| crystal | space group | system | theory | formation enthalpy [eV] |
|---|---|---|---|---|
| Ca2CoAl6O12 | R-3 | neutral missing calcium atom, Ca-rich chemical potentials | ML-r²SCAN+U | 7.07 |
| NaSr3GaSb2Se2 | P2/m | neutral missing selenium atom, Se-rich chemical potentials | ML-r²SCAN | 5.09 |